Machine-learning estimates, not calculations

| Formula | Theory | Remark | Work of interfacial separation per unit area [J/m^2] |
|---|---|---|---|
| V(110)–Li2O(111) (antifluorite structure) interface | ML-predicted r2SCAN+rVV10 | this method failed a lab check: a work of adhesion's change between two substrates | 0.75 |